{"compound": "copper scandium oxide", "space_group": "R-3m, #166", "system": "Mg-on-Sc substitution, growth conditions giving the lowest defect formation energy", "method": "ML-r2SCAN with HSE06 band edges", "remark": "further charges may be stable", "midgap formation energy [eV]": -0.69}